{"formula": "Co₂AlSi₂(0001) (P-3m1) contact to TiP₂S₆(110) (Fdd2)", "xc": "ML-r²SCAN+rVV10 with HSE06 band edges", "remark": "this method failed a lab check", "Ec − EF at the interface [eV]": 0.53}
{"formula": "YNi₂(110) (Fd-3m) contact to PbTiO₃(110) (Pm-3m)", "xc": "ML-r²SCAN+rVV10 with HSE06 band edges", "remark": "this method failed a lab check", "Ec − EF at the interface [eV]": 0.20}
{"formula": "Fm-3m Rh(111) on F-43m GaAs(100), fit 2", "xc": "ML-r²SCAN+rVV10 with HSE06 band edges", "remark": "this method failed a lab check", "Ec − EF at the interface [eV]": 1.04}
{"formula": "Mg(0001) (P6₃/mmc) contact to BaMg₂P₂(0001) (P-3m1)", "xc": "ML-r²SCAN+rVV10 with HSE06 band edges", "remark": "this method failed a lab check", "Ec − EF at the interface [eV]": 0.37}
{"formula": "HoTl(110) (Pm-3m) contact to SrCl₂(110) (Fm-3m)", "xc": "ML-r²SCAN+rVV10 with HSE06 band edges", "remark": "this method failed a lab check; 4f levels left out", "Ec − EF at the interface [eV]": 1.17}
{"formula": "Fm-3m Cu(111) on R-3c InF3(01-12)", "xc": "ML-r²SCAN+rVV10 with HSE06 band edges", "remark": "this method failed a lab check", "Ec − EF at the interface [eV]": 1.18}
{"formula": "P63/mmc Ti(0001) on Fm-3m LiF(100)", "xc": "ML-r²SCAN+rVV10 with HSE06 band edges", "remark": "this method failed a lab check", "Ec − EF at the interface [eV]": 4.32}
{"formula": "Ni₅Ge₃(001) (C2) contact to YBO₃(100) (Cmcm)", "xc": "ML-r²SCAN+rVV10 with HSE06 band edges", "remark": "this method failed a lab check", "Ec − EF at the interface [eV]": 3.34}
{"formula": "Pm-3m YZn(100) on F-43m SrS(100), fit 2", "xc": "ML-r²SCAN+rVV10 with HSE06 band edges", "remark": "this method failed a lab check", "Ec − EF at the interface [eV]": 0.61}
{"formula": "V(110) (Im-3m) contact to CaS(100) (Fm-3m)", "xc": "ML-r²SCAN+rVV10 with HSE06 band edges", "remark": "this method failed a lab check", "Ec − EF at the interface [eV]": 0.19}
{"formula": "TaMoN(001) (P4/nmm) contact to La₂Si₂O₇(011) (P2₁/c)", "xc": "ML-r²SCAN+rVV10 with HSE06 band edges", "remark": "this method failed a lab check", "Ec − EF at the interface [eV]": 2.51}
{"formula": "AuSn(10-11) (P6₃/mmc) contact to NaCl(110) (Fm-3m)", "xc": "ML-r²SCAN+rVV10 with HSE06 band edges", "remark": "this method failed a lab check", "Ec − EF at the interface [eV]": 2.89}